Crystal; Symmetry; Method; Imaginary part of the interband dielectric function at 3 eV
VCrCoNiPt; C2; ML-r²SCAN; 24.2
Pd5InSe; #123; ML-r2SCAN+rVV10; 10.1
Ca5ZnGa5Mo; #156; ML-r²SCAN; 10.9
ScTiPdRu; P21/m; ML-r²SCAN; 17.7
ZrGe2Cu; #59; ML-r²SCAN; 18.0
Br2Ni9Hf16; #71; ML-r²SCAN; 14.3
OAg2Zn5; #139; ML-r²SCAN; 11.8
N2Co2Ru; #71; ML-r²SCAN; 16.1
Y8AlZn3Ga25Rh4; #147; ML-r²SCAN; 18.1
Fe2WSi6; C222; ML-r²SCAN; 20.3
Y2Hf2Mg3In2Ir3; #127; ML-r²SCAN; 14.4
Sr4SiAsTe2; #10; ML-r2SCAN+rVV10; 4.92
Y3Ga6CoPd2; #24; ML-r²SCAN; 14.0
Sc2Sb2Te2Se; #43; ML-r²SCAN; 15.6
CoGeAs; #31; ML-r²SCAN; 24.1
ScPt6Zn; #123; ML-r²SCAN; 18.6
Sr3Cu2Au4; #12; ML-r²SCAN; 6.94
AuSn2As; #166; ML-r²SCAN; 8.8
Ir2Ga2Si; P-3m1; ML-r²SCAN; 11.3
ZrCaIrZn; #160; ML-r2SCAN+rVV10; 11.5
CuSiIr3Pt2; #123; ML-r²SCAN; 14.1
Mg2LaPdO; #123; ML-r²SCAN; 7.07
NiPdAl; #187; ML-r²SCAN; 9.8
Pt2Zn3Al; #191; ML-r²SCAN; 9.5
Nb4InCuIr6; C2/m; ML-r²SCAN; 26.4
Y9In6P2Pd3N13; #127; ML-r²SCAN; 7.55
Ba2SnGa2; #12; ML-r²SCAN; 12.4
Co6IrPt5; #123; ML-r²SCAN; 16.0
Ba2Ca6IrPt; #225; ML-r²SCAN; 6.02
Ba2PdZn3As4; #166; ML-r2SCAN+rVV10; 11.1
CaPdPb; P-62m; ML-r²SCAN; 10.5
NbPtSc11; C2/m; ML-r²SCAN; 10.9